Surrogate-model predictions

ML-estimated r2SCAN gives vacancy-mediated Ba diffusion in SiC in F-43m (3C, on C's site, paired with a vacancy of C, charge +2) a migration energy of 5.93 eV.